Machine-learning estimates, not calculations

Q: What does surrogate r2SCAN+rVV10 give for tetragonal HfH₂(112) on a cubic YMg(110) substrate?
A: The ideal work of separation (W_sep) is 2.23 J m-2.